Estimates, from a fitted model

ML-estimated band gap [eV]
Y<sub>0.95</sub>Sc<sub>0.05</sub>N is 1.7
selenium monoxide (SeO) is 3.1
TmZnAsO is 1.8
In9.7Sb16.3Se38 is 1.1
S<sub>0.95</sub>O<sub>0.05</sub> is 2.7
Nd3SiS6Br is 2.8
Mg<sub>3</sub>HgTe<sub>3.85</sub>Se<sub>0.15</sub> is 1.8
Rb<sub>4</sub>Eu<sub>0.08</sub>Fe<sub>1.92</sub>O<sub>5</sub> is 2.3
Si<sub>0.98</sub>Cu<sub>0.02</sub>O<sub>2</sub> is 5.3
Ag<sub>0.4</sub>Cu<sub>2.6</sub>PS<sub>4</sub> is 2.4
Ca<sub>3</sub>Sb<sub>0.25</sub>As<sub>0.75</sub>N<sub>0.92</sub>O<sub>0.06</sub> is 1.4
BaNaAl<sub>0.2</sub>Bi<sub>0.8</sub>S<sub>3</sub> (Pnma) is 1.8
TlSb(AsSe<sub>3</sub>)<sub>2</sub> (R-3) is 1.2
Re0.99W0.01SO is 1.3
K<sub>2</sub>SiP<sub>2</sub> (Ibam) is 2.0
Ca<sub>0.3</sub>Sr<sub>1.7</sub>AlNbO<sub>6</sub> (I4/m) is 4.0